Estimates, from a fitted model

For each compound: ML-estimated C_12 [GPa]; ML-estimated Debye characteristic temperature [K]
Co6Sc7Si23 (P-3m1, no. 164): 80 579
Mn2.43Fe0.47Ca0.12Al1.881B0.099Si3O12: 108 723
Sn12Ta: 38.0 190
Br5I3KRb: 7.5 102
Co9NdNi3: 118 376
Ti0.8N0.2B1.97 (P6/mmm, no. 191): 95 1145
Hg5In: 35.2 77.9
Ce0.2Gd0.8: 22.7 160
Cl2CsRb: 7.9 165
Ba0.8Sr0.2: 7.8 113
Fe0.97Co0.03: 133 463
Re0.3N0.7: 125 389
As7InSr6Zn3: 30.3 263
Ta0.4B1.97Mo0.6 (P6/mmm, no. 191): 135 683
Mn0.1Rh0.9: 147 449
FeCuNi: 131 383